Values estimated by a neural network for known or invented materials

Task: estimate the ML model of a learned potential result for AsO glass (atomic ratio As:O = 19:81).
Answer: mass density (ρ) 3.51 g cm⁻³

Q: What does an ML model of a learned potential give for amorphous SiO2-La2O3-TiO2 (molar ratio 53.2:26.6:20.3)?
A: The mass density (ρ) is 4.44 g cm⁻³.

Task: estimate the ML model of a learned potential result for Al19.6Si18.8O51.2N10.5 glass.
Answer: mass density (ρ) 2.68 g cm⁻³

Q: What does an ML model of a learned potential give for Te3S7 glass?
A: The mass density (ρ) is 3.45 g cm⁻³.

Task: estimate the ML model of a learned potential result for amorphous Si72Y24Ti4 oxynitride with 38% N.
Answer: mass density (ρ) 3.38 g cm⁻³

Task: estimate the ML model of a learned potential result for SbSeS glass (atomic ratio Sb:Se:S = 37:8:55).
Answer: mass density (ρ) 4.17 g cm⁻³

Task: estimate the ML model of a learned potential result for Al23Si11.3La3.4O62.3 glass.
Answer: mass density (ρ) 3.07 g cm⁻³

Q: What does an ML model of a learned potential give for Ta16.6Si12.5Sr2.2O68.7 glass?
A: The mass density (ρ) is 4.98 g cm⁻³.

Q: What does an ML model of a learned potential give for amorphous As10Se78S12?
A: The mass density (ρ) is 3.87 g cm⁻³.

Task: estimate the ML model of a learned potential result for AsSbSeS glass (atomic ratio As:Sb:Se:S = 44:18:24:14).
Answer: mass density (ρ) 4.49 g cm⁻³

Q: What does an ML model of a learned potential give for GaGeTeSeS glass (atomic ratio Ga:Ge:Te:Se:S = 23:30:15:12:20)?
A: The mass density (ρ) is 4.50 g cm⁻³.

Q: What does an ML model of a learned potential give for Ge31.4Al5.5O46.6N16.4 glass?
A: The mass density (ρ) is 3.64 g cm⁻³.

Task: estimate the ML model of a learned potential result for SbTe glass (atomic ratio Sb:Te = 12:88).
Answer: mass density (ρ) 6.03 g cm⁻³

Task: estimate the ML model of a learned potential result for SiAsTeS glass (atomic ratio Si:As:Te:S = 29:17:45:9).
Answer: mass density (ρ) 4.04 g cm⁻³

Task: estimate the ML model of a learned potential result for GeSbS glass (atomic ratio Ge:Sb:S = 13:25:62).
Answer: mass density (ρ) 3.45 g cm⁻³

Q: What does an ML model of a learned potential give for GeAsSeS glass (atomic ratio Ge:As:Se:S = 4:12:62:22)?
A: The mass density (ρ) is 3.66 g cm⁻³.

Task: estimate the ML model of a learned potential result for GaSbSe glass (atomic ratio Ga:Sb:Se = 15:8:77).
Answer: mass density (ρ) 4.58 g cm⁻³

Task: estimate the ML model of a learned potential result for SiSbTeSe glass (atomic ratio Si:Sb:Te:Se = 23:11:50:16).
Answer: mass density (ρ) 4.43 g cm⁻³

Task: estimate the ML model of a learned potential result for Al23.8Mg10.3Si4.9Y2.1O58.9 glass.
Answer: mass density (ρ) 2.96 g cm⁻³

Task: estimate the ML model of a learned potential result for GeSiTe glass (atomic ratio Ge:Si:Te = 16:20:64).
Answer: mass density (ρ) 4.64 g cm⁻³

Task: estimate the ML model of a learned potential result for Ta20.9Si6.6Ti2.4O70.1 glass.
Answer: mass density (ρ) 5.40 g cm⁻³

Task: estimate the ML model of a learned potential result for amorphous Ti65La28Si7 oxide.
Answer: mass density (ρ) 4.90 g cm⁻³

Q: What does an ML model of a learned potential give for amorphous Si52Mg39Sc9 oxide?
A: The mass density (ρ) is 2.65 g cm⁻³.

Q: What does an ML model of a learned potential give for GaSiSbSe glass (atomic ratio Ga:Si:Sb:Se = 9:8:23:60)?
A: The mass density (ρ) is 4.64 g cm⁻³.

Q: What does an ML model of a learned potential give for Si31.3Y2.8Al1.4O55.4N9 glass?
A: The mass density (ρ) is 2.59 g cm⁻³.

Task: estimate the ML model of a learned potential result for amorphous La71Si29 oxynitride with 29% N.
Answer: mass density (ρ) 5.48 g cm⁻³

Task: estimate the ML model of a learned potential result for SnAsTeS glass (atomic ratio Sn:As:Te:S = 12:10:15:63).
Answer: mass density (ρ) 3.47 g cm⁻³

Q: What does an ML model of a learned potential give for GaGeAsTeSe glass (atomic ratio Ga:Ge:As:Te:Se = 12:10:9:42:27)?
A: The mass density (ρ) is 4.98 g cm⁻³.

Q: What does an ML model of a learned potential give for Si22.5La11Al4.6O48.9N13 glass?
A: The mass density (ρ) is 3.90 g cm⁻³.

Q: What does an ML model of a learned potential give for GeSiSeS glass (atomic ratio Ge:Si:Se:S = 42:21:31:6)?
A: The mass density (ρ) is 4.03 g cm⁻³.

Q: What does an ML model of a learned potential give for GeTe glass (atomic ratio Ge:Te = 51:49)?
A: The mass density (ρ) is 5.35 g cm⁻³.

Q: What does an ML model of a learned potential give for amorphous Ge16Si10Ga14Te60?
A: The mass density (ρ) is 4.92 g cm⁻³.